Estimates, from a fitted model

Columns: ML-estimated band gap [eV]; ML-estimated Debye temperature [K]; ML-estimated melting point [K]
CsZn(OH)3·3H2O = 5.09, 276, 530
YTlSe2 = 1.54, 194, 1500
LiLa2PO6 = 6.13, 453, 1900
LiGa0.25In0.75Te2 (space group I-42d, no. 122) = 1.81, 180, 940
Te0.9S0.1 = 0.54, 150, 650
Ti0.5Ce0.5O2 = 2.91, 480, 2100
Hg3N2 = 0.90, 140, 770
YbTlInAsSe5 = 1.18, 161, 990
Co0.13Sn0.87O2 = 3.36, 530, 1900
Ag4NiTe2Se4 = 0.54, 157, 800
PSI = 2.31, 153, 510
LiLuW2O8 = 4.38, 328, 1500
PrOF = 5.58, 385, 2300
K3B6H12Se4Br0.8Cl0.2 = 4.53, 242, 600
O0.05S0.95 = 2.65, 183, 340
PrIn3Se6 = 0.99, 204, 1300
Mo0.82W0.18O0.93Se1.07 = 1.47, 297, 1500
PbCO2Br = 3.73, 205, 900
CsTi0.3W1.7O6 = 3.31, 293, 1300
Y2Te4O11 = 3.69, 304, 1300
Sn3SrRb4S9 = 2.69, 184, 1100
Co2GeSe4 (space group Pnma, no. 62) = 0.76, 259, 1100
Cu2BaGeO2Se2 (space group P3221, no. 154) = 2.33, 266, 1200
Tb0.63Ca0.37GaO3 = 4.72, 458, 1900